# Neural-network predictions for known or invented materials

a-Zr₉In₈Se₃₉S₄₄ / ML-r2SCAN+rVV10 (remark: a learned potential made the glass) / gravimetric density 3.74 g cm⁻³
La6MnSn2Se14 (P3) / ML-r2SCAN and PBEsol+U / εs 20.1